Learned estimates of DFT results for known or invented materials:

orthorhombic SnPtS3 (space group Pnma, No. 62), Sn–Pt antisite pair, charge: 0 by ML-r2SCAN+rVV10 -> site-exchange energy for two neighboring atoms 1.78 eV
rhombohedral Rh6Nb7 (space group R-3m, No. 166), Nb–Rh antisite pair, charge: 0 by ML-r²SCAN -> site-exchange energy for two neighboring atoms 0.56 eV
cubic Pt2Au (space group Fd-3m, No. 227), Au–Pt antisite pair, charge: 0 by ML-r²SCAN -> site-exchange energy for two neighboring atoms 0.43 eV
monoclinic In4Bi2Te9 (space group P21/m, No. 11), Bi–In antisite pair, charge: 0 by ML-r2SCAN+rVV10 -> site-exchange energy for two neighboring atoms 0.39 eV
tetragonal CuTl4CaGe4O12 (space group I41/a, No. 88), Ca–Cu antisite pair, charge: 0 by ML-r²SCAN -> site-exchange energy for two neighboring atoms 1.19 eV
tetragonal TiGe (space group P4/mmm, No. 123), Ti–Ge antisite pair, charge: 0 by ML-r²SCAN -> site-exchange energy for two neighboring atoms 2.32 eV
ScCuGe (space group F-43m), Cu and Ge on each other's sites, charge: 0 by ML-r²SCAN -> site-exchange energy for two neighboring atoms 2.45 eV
trigonal Np2HgO6 (space group P-31m, No. 162), Hg–Np antisite pair, charge: 0 by ML-r²SCAN -> site-exchange energy for two neighboring atoms 2.68 eV
hexagonal Co3Ir (space group P63/mmc, No. 194), Co–Ir antisite pair, charge: 0 by ML-r²SCAN -> site-exchange energy for two neighboring atoms 0.03 eV
tetragonal RhPd9Ti2 (space group P4/mmm, No. 123), Pd–Rh antisite pair, charge: 0 by ML-r²SCAN -> site-exchange energy for two neighboring atoms -0.18 eV
orthorhombic MgNiVO9P2 (space group Pnma, No. 62), P–Ni antisite pair, charge: 0 by ML-r2SCAN+U -> site-exchange energy for two neighboring atoms 3.77 eV
trigonal GaSc3O4 (space group P-3m1, No. 164), Ga–Sc antisite pair, charge: 0 by ML-r²SCAN -> site-exchange energy for two neighboring atoms 2.74 eV
tetragonal PdRbPSe4 (space group I4/mcm, No. 140), Se–Pd antisite pair, charge: 0 by ML-r2SCAN+rVV10 -> site-exchange energy for two neighboring atoms 2.11 eV
orthorhombic GaHfPd2 (space group Pmmn, No. 59), Hf–Pd antisite pair, charge: 0 by ML-r²SCAN -> site-exchange energy for two neighboring atoms 1.63 eV
monoclinic Ba8GeN2 (space group C2/m, No. 12), Ba–Ge antisite pair, charge: 0 by ML-r²SCAN -> site-exchange energy for two neighboring atoms 2.06 eV
cubic IrNb3 (space group Pm-3n, No. 223), Ir–Nb antisite pair, charge: 0 by ML-r²SCAN -> site-exchange energy for two neighboring atoms 1.60 eV
cubic SnHf2Nd12Rb2Cs2O26 (space group I23, No. 197), Nd–Sn antisite pair, charge: 0 by ML-r²SCAN -> site-exchange energy for two neighboring atoms 1.40 eV
trigonal NiAs2O6 (space group P-31m, No. 162), As–Ni antisite pair, charge: 0 by ML-r²SCAN -> site-exchange energy for two neighboring atoms 4.81 eV
Sc5Ir4Pd (space group P4/mmm), Sc and Pd on each other's sites, charge: 0 by ML-r²SCAN -> site-exchange energy for two neighboring atoms 1.95 eV
orthorhombic RuMo (space group Cmmm, No. 65), Ru–Mo antisite pair, charge: 0 by ML-r²SCAN -> site-exchange energy for two neighboring atoms 0.29 eV
Mg2SeS (space group R-3m), S and Se on each other's sites, charge: 0 by ML-r2SCAN+rVV10 -> site-exchange energy for two neighboring atoms -0.03 eV
tetragonal BaCu2SiS4 (space group I-42m, No. 121), Ba–Cu antisite pair, charge: 0 by ML-r²SCAN -> site-exchange energy for two neighboring atoms 3.48 eV
cubic SnPd7 (space group Fm-3m, No. 225), Pd–Sn antisite pair, charge: 0 by ML-r²SCAN -> site-exchange energy for two neighboring atoms 0.58 eV
ReSbO5 (space group P212121), Re and Sb on each other's sites, charge: 0 by ML-r²SCAN -> site-exchange energy for two neighboring atoms 3.83 eV